ML-r2SCAN with HSE06 band edges gives Cl_O in trigonal SrCa2O3 (P-3m1, trigonal) (remark: further charges may be stable) a (+/0) charge transition level above the VBM of 5.0 eV.